Neural-network predictions for possibly hypothetical materials (not first-principles results)

We ran ML-r2SCAN+rVV10 and r2SCAN on monoclinic InAsP (#8) and found that its longitudinal piezoelectric e constant maximised over direction is 0.30 C m⁻².
We ran ML-r²SCAN on Ta9TiV2Sn9 (Immm) and found that its spectral width of the indefinite-permittivity range is 0.000 eV.
We ran ML-HSE on monoclinic Cs2SnMgS4 (#10) and found that its predicted direct band gap with SOC is 2.05 eV.
When rhombohedral ordered MgSe0.2S0.8 (#166) is calculated with ML-r²SCAN, the sound velocity vT (shear mode) is 4.23 km s⁻¹.
When tetragonal Ra6ZnCd2Mo2WO18 (#82) is calculated with ML-r2SCAN+U, the energy offset ΔE to the next same-spin valence band is 0.007 eV.
When cubic LiTl2InCl6 (#225) is calculated with ML-r2SCAN + SOC, the conduction-band spin-splitting coefficient α is 0.0000 eV Å.
We ran ML-r2SCAN+U on monoclinic Sr2Ti6O13 (#12) and found that its vibrational free energy F_vib at T = 50 K is 66.3 meV per atom.
When cubic CdTcF6 (#225) is calculated with ML-HSE, the Δn is 0.006.